Q: What does ML-r²SCAN shifted to the HSE06 gap give for trigonal HgVAsO6 [P-31c]?
A: The direct absorption edge (α = 1 μm⁻¹) is 2.76 eV.

Task: estimate the ML-r²SCAN shifted to the HSE06 gap result for tetragonal Na4Zn3F10 [I4/mmm].
Answer: direct absorption edge (α = 1 μm⁻¹) 7.72 eV

Task: estimate the ML-r²SCAN+rVV10 shifted to the HSE06 gap result for Ba3InSe4Br [I4/mcm].
Answer: direct absorption edge (α = 1 μm⁻¹) 3.53 eV

Task: estimate the ML-r²SCAN shifted to the HSE06 gap result for BaMg2Sb2 [P-3m1].
Answer: direct absorption edge (α = 1 μm⁻¹) 2.07 eV

Task: estimate the ML-r²SCAN+rVV10 shifted to the HSE06 gap result for monoclinic Ba3OTe2 [C2/c].
Answer: direct absorption edge (α = 1 μm⁻¹) 2.90 eV

Q: What does ML-r²SCAN+U shifted to the HSE06 gap give for rhombohedral NiPuO4 [R-3m]?
A: The direct absorption edge (α = 1 μm⁻¹) is 2.26 eV.

Q: What does ML-r²SCAN shifted to the HSE06 gap give for tetragonal CePaN2Te [I4mm]?
A: The direct absorption edge (α = 1 μm⁻¹) is 1.79 eV.

Q: What does ML-r²SCAN shifted to the HSE06 gap give for trigonal CaAl2Ge2O8 [P-3c1]?
A: The direct absorption edge (α = 1 μm⁻¹) is 6.15 eV.

Task: estimate the ML-r²SCAN shifted to the HSE06 gap result for K5O4 [I4/m].
Answer: direct absorption edge (α = 1 μm⁻¹) 2.00 eV

Q: What does ML-r²SCAN+rVV10 shifted to the HSE06 gap give for monoclinic C15H14Br2N2O2 [P2_1/m]?
A: The direct absorption edge (α = 1 μm⁻¹) is 3.61 eV.

Q: What does ML-r²SCAN+rVV10 shifted to the HSE06 gap give for triclinic Y2TiSbPb2O9 [P-1]?
A: The direct absorption edge (α = 1 μm⁻¹) is 2.88 eV.

Task: estimate the ML-r²SCAN+U+rVV10 shifted to the HSE06 gap result for trigonal KNpBrCl6 [P312].
Answer: direct absorption edge (α = 1 μm⁻¹) 2.62 eV

Task: estimate the ML-r²SCAN+rVV10 shifted to the HSE06 gap result for C2H8NI [P21/m].
Answer: direct absorption edge (α = 1 μm⁻¹) 5.53 eV

Task: estimate the ML-r²SCAN shifted to the HSE06 gap + spin-orbit coupling result for cubic Rb9HfAlBi2As3 [Fm-3].
Answer: direct absorption edge (α = 1 μm⁻¹) 0.73 eV

Task: estimate the ML-r²SCAN shifted to the HSE06 gap result for monoclinic SmBiMn2Si2O10 [C2].
Answer: direct absorption edge (α = 1 μm⁻¹) 3.42 eV

Task: estimate the ML-r²SCAN shifted to the HSE06 gap result for triclinic SrMg2Ti3Ag6Se12 [P-1].
Answer: direct absorption edge (α = 1 μm⁻¹) 1.65 eV

Task: estimate the ML-r²SCAN+rVV10 shifted to the HSE06 gap result for trigonal Cs6Pa2Sb2Pb4Se15 [P3m1].
Answer: direct absorption edge (α = 1 μm⁻¹) 1.98 eV

Q: What does ML-r²SCAN+rVV10 shifted to the HSE06 gap give for monoclinic K3BaPaPbS6 [C2/m]?
A: The direct absorption edge (α = 1 μm⁻¹) is 3.24 eV.

Q: What does ML-r²SCAN+rVV10 shifted to the HSE06 gap give for monoclinic Pb2CdO2F2 [C2/m]?
A: The direct absorption edge (α = 1 μm⁻¹) is 3.64 eV.

Task: estimate the ML-r²SCAN+U shifted to the HSE06 gap result for trigonal CaScInF6 [P312].
Answer: direct absorption edge (α = 1 μm⁻¹) 5.27 eV

Task: estimate the ML-r²SCAN shifted to the HSE06 gap result for CuHgPu2O8 [Pm].
Answer: direct absorption edge (α = 1 μm⁻¹) 2.33 eV

Task: estimate the ML-r²SCAN+rVV10 shifted to the HSE06 gap result for RbSnPS4 [P4/mmm].
Answer: direct absorption edge (α = 1 μm⁻¹) 2.62 eV

Task: estimate the ML-r²SCAN+rVV10 shifted to the HSE06 gap result for triclinic C15H13FN2S [P-1].
Answer: direct absorption edge (α = 1 μm⁻¹) 3.72 eV

Q: What does ML-r²SCAN+rVV10 shifted to the HSE06 gap give for tetragonal LiIn2AsTe2 [P-4m2]?
A: The direct absorption edge (α = 1 μm⁻¹) is 1.35 eV.

Task: estimate the ML-r²SCAN+rVV10 shifted to the HSE06 gap result for rhombohedral ordered LiSn0.5Ge0.5Br3 [R3].
Answer: direct absorption edge (α = 1 μm⁻¹) 3.82 eV

Q: What does ML-r²SCAN+rVV10 shifted to the HSE06 gap give for triclinic Si15H15Br2Au2N3O3 [P-1]?
A: The direct absorption edge (α = 1 μm⁻¹) is 2.97 eV.

Q: What does ML-r²SCAN+U shifted to the HSE06 gap give for monoclinic ZnVO(ScO4) [C2/c]?
A: The direct absorption edge (α = 1 μm⁻¹) is 4.31 eV.

Q: What does ML-r²SCAN shifted to the HSE06 gap give for orthorhombic Mg9Zn6Bi2Pd2O20 [Pmma]?
A: The direct absorption edge (α = 1 μm⁻¹) is 2.51 eV.

Task: estimate the ML-r²SCAN shifted to the HSE06 gap result for monoclinic AgP3O8 [C2/m].
Answer: direct absorption edge (α = 1 μm⁻¹) 5.89 eV

Task: estimate the ML-r²SCAN+rVV10 shifted to the HSE06 gap result for monoclinic NaRbCeSe3 [P2_1/m].
Answer: direct absorption edge (α = 1 μm⁻¹) 2.05 eV

Q: What does ML-r²SCAN+rVV10 shifted to the HSE06 gap give for Th(SO4)2·9H2O [P21/m]?
A: The direct absorption edge (α = 1 μm⁻¹) is 7.38 eV.

Task: estimate the ML-r²SCAN shifted to the HSE06 gap result for tetragonal MgY2O4 [P4_122].
Answer: direct absorption edge (α = 1 μm⁻¹) 5.90 eV